Machine-learning estimates for materials that may not exist (not first-principles results):

Calculations on tetragonal FFeS4Sr3 (I4/mcm, no. 140) with ML-r2SCAN+U (remark: without LO-TO splitting) yield a top zone-centre optical mode of 415 cm⁻¹.